Approximate values from a learned model for real and hypothetical materials (not calculations).

ML-DFT-r2SCAN run on NbRhNiMn (I-4m2) finished: colour CIELAB (L*) = 80.9
ML-DFT-r2SCAN run on TiRhZn2 (P-62m) finished: colour CIELAB (L*) = 78.2
ML-DFT-r2SCAN run on La4AuAl3 (P4/mmm) finished: colour CIELAB (L*) = 83.0
ML-r2SCAN+U+rVV10 run on PtF (P4_2/n) finished: colour CIELAB (L*) = 68.8
ML-DFT-r2SCAN run on La11Mg16Al8Sb12Rh12 (C2/m) finished: colour CIELAB (L*) = 73.4
ML-DFT-r2SCAN run on Hf4CuGaC2 (P-6m2) finished: colour CIELAB (L*) = 70.8
ML-DFT-r2SCAN run on Mg3Pt2In (Immm) finished: colour CIELAB (L*) = 84.5
ML-r2SCAN+rVV10 run on La2As (Fm-3m) finished: colour CIELAB (L*) = 66.6
ML-DFT-r2SCAN run on Ac2Ga2InSn3 (Cm) finished: colour CIELAB (L*) = 82.3
ML-r2SCAN+U run on Ba6GdY3Ni4O21 (Fm-3m) finished: colour CIELAB (L*) = 48.9
ML-DFT-r2SCAN run on LaYGe8Pd12 (Cm) finished: colour CIELAB (L*) = 77.9
ML-DFT-r2SCAN run on Li5Mg3ZnSiAu2 (P-3m1) finished: colour CIELAB (L*) = 77.4